Compound & Symmetry & Functional & Result \\
\hline
Tl$_3$Bi$_2$ScS$_6$ & C2/m, no. 12 & ML-r2SCAN+rVV10 and HSE06 & electronic permittivity 10.2 \\
BaCa$_2$PdO$_5$ & P4/nmm, no. 129 & ML-DFT-HSE06 & electronic permittivity 5.03 \\
SrMn$_3$O$_4$ & Cm, no. 8 & ML-DFT-HSE06 & electronic permittivity 3.80 \\
Cd$_3$GeO$_4$ & Pmn2$_1$, no. 31 & ML-DFT-HSE06 & electronic permittivity 4.70 \\
Na$_3$Fe$_6$Si$_4$Pb$_2$Se$_{13}$ & C2/c, no. 15 & ML-DFT-HSE06 & electronic permittivity 7.89 \\
HgC4N2H4Br2 & Imma & ML-DFT-r2SCAN & electronic permittivity by r2SCAN 3.46 \\
Lu2Sn2B2PdO11 & P-1 & ML-DFT-r2SCAN & electronic permittivity by r2SCAN 4.19 \\
BaGd2Si4O8 & Fdd2 & ML-DFT-HSE06 & electronic permittivity 4.43 \\
Cs$_3$Ga$_4$Sn$_3$BO$_{15}$ & P2$_1$, no. 4 & ML-DFT-HSE06 & electronic permittivity 2.93 \\
Ba4SnGeS8 & Cm & ML-DFT-r2SCAN & electronic permittivity by r2SCAN 4.76 \\
Sr$_4$OF$_6$ & P4$_2$/nmc, no. 137 & ML-DFT-HSE06 & electronic permittivity 2.21 \\
Y$_2$In$_2$Se$_5$S$_3$ & P2$_1$, no. 4 & ML-DFT-r2SCAN & electronic permittivity by r2SCAN 8.1 \\
BaZnSiO$_4$ & P6$_3$, no. 173 & ML-DFT-HSE06 & electronic permittivity 2.88 \\
ZnFeO(PO4) & R3 & ML-r2SCAN+U and HSE06 & electronic permittivity 3.47 \\
CaTh4(PO4)6 & P1 & ML-DFT-r2SCAN & electronic permittivity by r2SCAN 3.04 \\
Ni3(BO3)2 & C2/c & ML-DFT-r2SCAN & electronic permittivity 3.98 \\